Compound; Space group; Functional; Refractive index at 589 nm
Cl6GeZr; P-31c; ML-r2SCAN+rVV10 shifted to the HSE06 gap; 2.15
F5O2Sb; Imm2; ML-r2SCAN+rVV10 shifted to the HSE06 gap; 1.43
Ba3GaLu3O11Sr; Cmmm; ML-r2SCAN+U shifted to the HSE06 gap; 2.04
F7RuZn; C2/m; ML-r2SCAN+rVV10 shifted to the HSE06 gap; 1.74
Cs2LiAgCl4; R-3m; ML-r2SCAN shifted to the HSE06 gap; 1.73
CoCrGe2O6; Pbca; ML-r2SCAN+U shifted to the HSE06 gap; 1.98
Cs4I5Tl; I4; ML-r2SCAN+rVV10 shifted to the HSE06 gap; 1.87
Ag2MgGeS4; Pmn21; ML-r2SCAN+rVV10 shifted to the HSE06 gap; 2.53
C7H4CuNS2; I-4; ML-r2SCAN+rVV10 shifted to the HSE06 gap; 2.37
Cs3RbBr4; Cmmm; ML-r2SCAN+rVV10 shifted to the HSE06 gap; 1.64
Cl17FeFr2W3; Imm2; ML-r2SCAN+U+rVV10 shifted to the HSE06 gap; 1.99
GaO18PaSm4Sn4; I4_1md; ML-r2SCAN shifted to the HSE06 gap; 2.03
C11H12O7Zr; P2_1/m; ML-r2SCAN+rVV10 shifted to the HSE06 gap; 1.78
O4ScSe; Pc; ML-r2SCAN shifted to the HSE06 gap; 1.87
In2NiCl6; Fm-3m; ML-r2SCAN shifted to the HSE06 gap; 2.04
Ca3La2MoO9; P-1; ML-r2SCAN shifted to the HSE06 gap; 2.13